We used a machine-learned model to estimate what the named method would give for every value below; these are not calculations or measurements. Some random noise has been added.

The value we adopt for the surrogate HSE06 binding energy of the complex (neutral pair from neutral constituents, energy released on pairing) of a pair made of ruthenium at an interstitial site and a substitutional germanium atom in diamond cubic silicon is -0.1 eV.
Result for the Ru(0001)/B-terminated ZrB2(0001) (aluminium diboride structure) stack with sulfur at 0.62 monolayer coverage between the layers (remark: not checked against measurements), surrogate r2SCAN level, relaxed separation work (lower of the values for leaving the impurity on the film or on the substrate): 0.6 J m⁻².
Density functional theory with surrogate r2SCAN+rVV10 puts the interfacial work of separation for the Cd(0001)/ReB2(10-10) (rhenium diboride structure) stack with phosphorus at an areal density of 2.8 nm^-2 between the layers (remark: this method has passed no lab check, and failed one on pairs that react) at about 1.6 J m⁻².
Q: What is the surrogate r2SCAN interface segregation energy (referenced to the dopant inside the semiconductor, negative if the best interface site attracts it) for indium on a host lattice site where Pt5Ga3 (relaxed from COD 1523253) meets Si(001) (remark: an idealized interface)? A: about -1.4 eV.
What does surrogate HSE06 give for the binding energy Eb (> 0 is attractive) for neutral defects of As on In's site next to interstitial Sc in zinc-blende InP (F-43m)? 1.4 eV.
The surrogate HSE06 prediction for the binding energy of the complex (neutral defects, energy released on pairing) of the Mo_Ge-F_Ge associate in Ge is about 1.8 eV.
The predicted relaxed work of adhesion for an overlayer of TiN(001) on Ni2B(101) (CuAl2 structure) with a sheet density of 3.8e14 hydrogen atoms per cm² at the buried interface (remark: this method has passed no lab check, and failed one on pairs that react), using surrogate r2SCAN+rVV10, is 2.16 J m⁻².
